Estimates, from a fitted model

For each compound: ML-estimated band gap [electron volts]; ML-estimated average atomic volume [Å³]
MgV0.4As1.6O6: 3.2, 12.62
Cs2SnI4.35Cl1.65: 1.6, 41.0
HoTePS2: 1.7, 25.3
Ag0.25Au0.75BiSe6V2: 0.49, 22.7
silver zinc indium sulfide AgZn2InS4: 2.3, 21.9
TlEuSiS4: 1.8, 24.8
Al2Se2.9S0.1: 3.2, 24.7
NdP2BiO8: 4.4, 13.14
Ag2.1Li0.9Co6O13: 0.53, 10.37
mercury holmium sulfide Hg3Ho4S9: 2.2, 24.1
Ag2ZnGeTe4: 0.80, 29.6
strontium neodymium oxide SrNd2O4: 4.9, 15.91
Ca-Mg-Bi compound Ca2MgBi2: 0.37, 30.9
BeCd4O5: 2.6, 12.14
Cu2Cd3Ge2S8: 2.1, 21.4
NH4BrCl4: 3.4, 17.97
Be0.2Hg0.8Te: 0.36, 30.9
LiNb0.92V0.08P2: 0.9, 18.32
Te0.85Se0.15: 0.52, 32.5
Gd3Mo2P2BrO15: 3.3, 13.97
InAgOS: 1.8, 17.27
ordered LiInS0.5Se1.5: 2.8, 24.8
P63/mmc TlNiCl3: 2.8, 23.7
silver gallium lead sulfide Ag2Ga2PbS6: 2.1, 22.7